# A fitted model's guesses for possibly hypothetical materials

HfTa7Al5Fe6 (Immm)
functional: ML-DFT-r2SCAN
lowest unscreened intraband plasma energy over electric-field directions: 1.72 eV

CaSrRh2 (P4/mmm)
functional: ML-DFT-r2SCAN
absorption cross section per unit volume of a small sphere in water from 400 to 700 nm: 29.6 μm²/μm³